Calculated results with some random noise added

compound & system & functional & remark & equilibrium binding energy at mid-gap [eV] \\
\hline
polar orthorhombic HfO2 & Zr_Hf-V_Hf pair & approximate HSE06 & Zr_Hf–v_Hf(-4) may not be converged; Zr_Hf–v_Hf can rearrange into a lower defect; v_Hf(-4) may not be converged; v_Hf can rearrange into a lower defect & -0.52 \\